Compound  Space group  System  Theory  c-axis phonon thermal conductivity k<sub>ph</sub> [W/m·K]
CaAl<sub>2</sub>O<sub>7</sub>B<sub>2</sub>  R-3c, rhombohedral  at a temperature of 300 K  ML-r2SCAN  4
K2B2S7  C2/c  at 300 K  ML-r2SCAN  1.2
CsTi<sub>2</sub>P<sub>3</sub>O<sub>12</sub>  R-3c, rhombohedral  at a temperature of 300 K  ML-r2SCAN  2.9
Ba2SeS  I41/amd  at 300 K  ML-r2SCAN+rVV10  5
CrNa<sub>2</sub>RbO<sub>4</sub>  I-42m, tetragonal  at a temperature of 300 K  ML-r2SCAN+U  1.8
PtB<sub>2</sub>O<sub>4</sub>  P6<sub>3</sub>, hexagonal  at a temperature of 300 K  ML-r2SCAN  44
N<sub>3</sub>Ta<sub>2</sub>O<sub>8</sub>  P2<sub>1</sub>/c, monoclinic  at a temperature of 300 K  ML-r2SCAN+U  1.9
Cd<sub>6</sub>Sc<sub>2</sub>GdP<sub>3</sub>O<sub>18</sub>  Pm, monoclinic  at a temperature of 300 K  ML-r2SCAN  1.3
MnTa2O6  R3m  at 300 K  ML-r2SCAN  3.5
K<sub>3</sub>ZrO<sub>8</sub>S  Cm, monoclinic  at a temperature of 300 K  ML-r2SCAN  1.0
CoBa<sub>2</sub>F<sub>6</sub>  Cmce, orthorhombic  at a temperature of 300 K  ML-r2SCAN+U  1.9
Be<sub>2</sub>HgSe<sub>3</sub>  Cc, monoclinic  at a temperature of 300 K  ML-r2SCAN+rVV10  2.8